Values estimated by a neural network for possibly hypothetical materials

1. LaNi3N2 (Cmce): ML-r2SCAN+rVV10 largest intraband plasma frequency 2.87 eV